Estimates, from a fitted model

Each compound, then its ML-estimated lattice constant a [ångströms]
Hf0.2Ti0.8Ni0.98Sn (F-43m, No. 216) | 6.078
ZrFe1.44Co0.56 (Fd-3m) | 6.71
VAg2P2 (I4/mmm, No. 139) | 3.789
TbInHg (P-62m) | 7.47
PrInPd (P-62m, No. 189) | 7.72
Sc4Sn6Ru7 (Im-3m, No. 229) | 8.21
zirconium dibromide (P-3m1, No. 164) | 3.593
NaSbCa2O4 (P4/nmm, No. 129) | 6.137
Al2V5C3 (R-3m, No. 166) | 2.901
CdO2H0.144Cl0.096 (Pa-3) | 8.60
CeCuAs2 (P4/nmm, No. 129) | 4.048
DyTiNi (P-62m, No. 189) | 7.00
Y2Co12Sb7 (P-6, No. 174) | 8.59
Ba3NbGa3(GeO7)2 (P321, No. 150) | 8.45
Mo0.94Pt0.06 (Im-3m, No. 229) | 5.167
Al0.98H0.02 (Fm-3m) | 5.178
YSb2Rh2 (I4/mmm, No. 139) | 4.419
GdIS (P4/nmm, No. 129) | 4.612
La3MnDyS7 (P63) | 10.31
Tl2Co2Te3O12 (P213, No. 198) | 8.13
Mo0.7W0.3S2 (P63/mmc, No. 194) | 3.155
Sr3LiWO6 (R-3c) | 8.40
GdTlPb (P63/mmc, No. 194) | 4.913
Ba2LuWO6 (R-3m, No. 166) | 7.29
Er3Cr5O12 (Ia-3d, No. 230) | 10.68
YTiO2 (Fm-3m, No. 225) | 5.105
Cu2O4Se0.96S0.04 (P213, No. 198) | 9.51
Ni0.9Pd0.1 (Fm-3m, No. 225) | 4.781
NaEuPdC2 (P-3m1, No. 164) | 4.547
Na6V2C4SO16 (Fd-3) | 13.70
RbAlTe2 (I4/mcm, No. 140) | 9.16
Sr0.01Mg0.1Zn0.49Fe2Cu0.4O4 (Fd-3m, No. 227) | 8.98